Properties predicted by machine learning for possibly hypothetical materials (not calculations).

[ML-r²SCAN] Ga2HgGeP4 (Pmn21, #31), (110) surface: surface energy γ = 0.6 J/m^2
[ML-GGA-PBEsol] Ti2RuMoSr (I-4m2, #119), (310) surface: surface energy γ = 1.4 J/m^2
[ML-r²SCAN+rVV10] Ge9Te10 (P4/mmm), (001) surface: surface energy γ = 0.2 J/m^2
[ML-r²SCAN] Th2InO6 (P42/mnm, #136), (101) surface: surface energy γ = 0.9 J/m^2